Approximate values from a learned model for materials that may not exist.

triclinic Sr₂GeNbO₆ (P1̄); ML-r²SCAN+U; electron effective mass 1.40 electron masses
CaO (Fm-3m), interstitial N; an ML model of the study of a defect (r²SCAN, against HSE06's band edges) (remark: further charges may be stable); defect's formation energy in mid-gap, under the growth that favours it 5.56 eV
tetragonal Hf₄RuSc (P4/mmm); ML-r2SCAN meta-GGA; formation energy -0.24 eV per atom
ThMoO4 (C2/m); ML-r²SCAN+U; electron effective mass 2.64 electron masses
a-Sr₀.₃₁As₀.₁₂Te₀.₅₇; ML-r2SCAN meta-GGA (remark: a learned potential made the glass); static dielectric constant 19.9
cubic Mg₄Sc₁₃Rh₉ (P4̄3m); ML-r2SCAN meta-GGA; bulk modulus 100 GPa
(0001) hexagonal WPd₃ surface (P6₃/mmc); an ML model of the study of adsorption in HSE06 (starting from r²SCAN's structures); adsorption energy of S by HSE06 -2.15 eV
amorphous Ti53La47 oxynitride with 15% N; ML-r²SCAN with HSE06's shift (remark: a learned potential made the glass; this method failed a lab check); predicted Tauc gap 3.72 eV
trigonal Eu₂SF₂ (P3̄m1), sulfur-on-europium antisite (S_Eu), in the growth regime where the defect forms most readily; ML-r²SCAN with HSE06 band edges (remark: further charges may be stable); formation energy with Fermi level in mid gap 2.26 eV
tetragonal TaIrAl (I4mm); ML-r2SCAN meta-GGA; shear modulus 107 GPa
AuScO3 (P-1); ML-r²SCAN+U+rVV10; formation energy -2.09 eV per atom
monoclinic Zr₁₅WS₃₂ (Cm); ML-r2SCAN meta-GGA; formation energy -1.69 eV per atom
tetragonal Mn₂ZrGe₄O₁₂ (P4/nbm); ML-r²SCAN+U; bulk modulus 149 GPa
monoclinic SrCuAgWSe₄ (C2/c); ML-r2SCAN meta-GGA; formation energy -0.74 eV per atom
GaSb/InₓGa₁₋ₓSb (x = 0.0625) heterostructure on InAs(001); ML-HSE06 + spin-orbit coupling (remark: this method failed a lab check); electron barrier from the first layer into the second -0.06 eV
tetragonal MnRh₄ (I4/m); ML-r2SCAN meta-GGA; predicted band gap 0.00 eV